crystal & space group & method & refractive index at 589 nm \\
\hline
K$_{8}$(H$_{6}$TeO$_{6}$)(P$_{8}$O$_{24}$)·2H$_{2}$O & P-1 & ML-r2SCAN shifted to the HSE06 gap & 1.5 \\
C$_{13}$H$_{12}$Br$_{4}$O$_{2}$ & P2$_{1}$/m & ML-r2SCAN+rVV10 shifted to the HSE06 gap & 1.9 \\
Ac2MnZrS6 & P21/c & ML-r2SCAN shifted to the HSE06 gap & 2.9 \\
Cs2KAg3As2 & P-1 & ML-r2SCAN+rVV10 shifted to the HSE06 gap & 3.3 \\
barium chromium fluoride (BaCrF$_{4}$) & I4/mcm & ML-r2SCAN+U shifted to the HSE06 gap & 1.5 \\
Mn$_{2}$ZrGe$_{4}$O$_{12}$ & P4/nbm & ML-r2SCAN+U shifted to the HSE06 gap & 1.9 \\
potassium sodium molybdenum sulfide (K$_{2}$Na$_{2}$MoS$_{5}$) & Pnma & ML-r2SCAN+rVV10 shifted to the HSE06 gap & 2.8 \\
Fr2KSn2Br7 & I4/mmm & ML-r2SCAN+rVV10 shifted to the HSE06 gap & 2.4 \\
La$_{2}$SiO$_{2}$N$_{2}$ & Pnma & ML-r2SCAN shifted to the HSE06 gap & 2.3 \\
Si14H14CuN2O6 & P-1 & ML-r2SCAN+rVV10 shifted to the HSE06 gap & 2.0 \\
NaMo$_{2}$AsO$_{8}$ & C2/c & ML-r2SCAN shifted to the HSE06 gap & 2.2 \\
cesium vanadium fluoride (Cs$_{3}$VF$_{6}$) & Immm & ML-r2SCAN+U shifted to the HSE06 gap & 1.5 \\